Task: estimate the ML-hybrid DFT (HSE06) result for Cr1 Na1 O12 V4 (C2/c, monoclinic).
Answer: optical dielectric constant 4.1